Estimates for ideal, clean interfaces

formula, functional, remark, work of separation [J/m²]
film of NbAs2(10-1) on Tc(10-10), ML-estimated r2SCAN+rVV10, -, 3.22
film of Zr5Si3(10-10) on CoGa(110), ML-estimated r2SCAN+rVV10, -, 3.74
Pm-3m FeCo(110) on Fm-3m Ag(100), ML-estimated r2SCAN+rVV10, -, 2.85
P63/mmc Zn(0001) on Pm-3n Nb3Te(111), ML-estimated r2SCAN+rVV10, -, 3.1
Fm-3m HfN(100) on R-3m Y2C(10-14), ML-estimated r2SCAN+rVV10, -, 2.09
film of Ru(0001) on Ta2Si(112), ML-estimated r2SCAN+rVV10, -, 5.16
film of NbFeSb(110) on InSe(0001) (P6_3/mmc), ML-estimated r2SCAN+rVV10, -, 0.84
film of Ta5Si3(211) on triclinic HfZrO4(001) [baddeleyite (001)], ML-estimated r2SCAN+rVV10, this method failed a lab check: work of separation, 1.9
film of PdCu3(110) on Pb(110), ML-estimated r2SCAN+rVV10, -, 2.36
film of V3Sb(110) on BaAgSb(10-10), ML-estimated r2SCAN+rVV10, this method failed a lab check: work of separation, 1.75
Sr-terminated SrMoO3(001) (cubic perovskite structure) covered by Mo(110), ML-estimated r2SCAN+rVV10, "this method has passed no lab check, and failed one on pairs that react", 1.29
film of ZrRh3(100) on SrPd5(0001), ML-estimated r2SCAN+rVV10, -, 4.43
P4/mcc TaTe4(100) on Fm-3m LaS(100), ML-estimated r2SCAN+rVV10, -, 1.17
film of Li(110) on MnIr(112), ML-estimated r2SCAN+rVV10, -, 2.71
I4/mmm Gd2BiO2(001) on I4/mmm ZrAl3(001), ML-estimated r2SCAN+rVV10, -, 2.62
film of TaSb2(001) on ZrNi3(10-10), ML-estimated r2SCAN+rVV10, -, 3.78
film of NiSi2(111) on K2SnCl6(110), ML-estimated r2SCAN+rVV10, this method failed a lab check: work of separation, 0.34
film of tetragonal YSi2(001) on MoSe2(0001), ML-estimated r2SCAN+rVV10, this method failed a lab check: work of separation, 0.38
film of NbAu2(10-10) on Rb2O(100), ML-estimated r2SCAN+rVV10, this method failed a lab check: work of separation, 0.81
film of MoB(001) on Cd(0001), ML-estimated r2SCAN+rVV10, -, 1.73
film of SrSn(010) on CuBS2(110), ML-estimated r2SCAN+rVV10, this method failed a lab check: work of separation, 0.76
film of Mo2C(010) on SrPd5(0001), ML-estimated r2SCAN+rVV10, -, 4.17
film of CoB(210) on NaCl(100), ML-estimated r2SCAN+rVV10, this method failed a lab check: work of separation, 0.62
film of As(0001) on TmAu(110), ML-estimated r2SCAN+rVV10, -, 1.62